Machine-learning estimates, not calculations

* Si [Fd-3m], Br hopping via vacancies, diamond-cubic, on Si's site, paired with a vacancy of Si, charge +2: ML-estimated r2SCAN migration barrier 2.14 eV
* wurtzite AlN [P63mc], Ge on Al's site next to Mn on Al's site: ML-predicted HSE06 energy lowering upon pairing, Ge_Al(+1) + Mn_Al(-1) → Ge_Al–Mn_Al(0) 0.6 eV
* rhombohedral perovskite LaAlO3, Sr on La's site next to interstitial Ni: ML-predicted HSE06 defect-pair binding energy for Sr_La(-1) + Ni_i(+3) → Sr_La–Ni_i(+2) 0.8 eV
* α-Al2O3, W-on-Al substitution immediately neighbouring the K_i defect: estimated HSE06 fixed-charge binding energy (q = +1) 0.31 eV
* wurtzite ZnO, nearest-neighbor pair of a Co_i interstitial and substitutional nitrogen on the oxygen sublattice: ML-estimated HSE06 binding energy with the Fermi level at mid-gap 1.35 eV
* HfZrO4 [Pc], Ti in place of one Zr atom paired with Y on the Hf site, an ordered alloy: ML-HSE06 (remark: shallow levels aren't counted) transition level for 0/-1 relative to the VBM 0.72 eV
* ZrSiO4 [I41/amd], arsenic migration by the interstitial mechanism, zircon-type, charge -1: ML-HSE06 long-range migration barrier 0.65 eV
* ZrO2 [P42/nmc], Si migration by the interstitial mechanism, tetragonal, charge 0: estimated HSE06 kinetic barrier to long-range diffusion 1.33 eV
* zinc-blende GaAs, F_As-Be_i complex: ML-HSE06 stabilization energy of the pair in F_As(0) + Be_i(+2) → F_As–Be_i(+2) 1.18 eV
* zinc-blende GaP, interstitially diffusing Be carrying total charge 0: ML-estimated HSE06 migration barrier 0.82 eV
* Co, K on Co moving with a neighbouring V_Co, hcp: estimated r2SCAN kinetic barrier to long-range diffusion 1.51 eV
* beta-Ga2O3 [C2/m], interstitial Ga next to interstitial Mn: ML-predicted HSE06 equilibrium binding energy at the conduction band's bottom 0.56 eV
* polar orthorhombic HfO2, Sr occupying one Hf site and P at a site normally held by O on neighbouring sites: estimated HSE06 (remark: shallow levels aren't counted) +3/+1 transition level relative to the CBM (downward) 3.61 eV
* SnO2 [P42/mnm], Cd migration by the vacancy mechanism, rutile, on Sn's site, paired with a vacancy of Sn, charge -6: surrogate HSE06 migration barrier 2.04 eV
* rock-salt MgO, 1NN complex of C on the Mg sublattice with Sn on the Mg sublattice: ML-predicted HSE06 association energy for C_Mg(+2) + Sn_Mg(+2) → C_Mg–Sn_Mg(+4) -0.65 eV
* alpha-quartz GeO2, V_O defect as a nearest neighbour of Cu occupying one Ge site: surrogate HSE06 (remark: shallow levels aren't counted) ε(+2/+1) − E_V 0.21 eV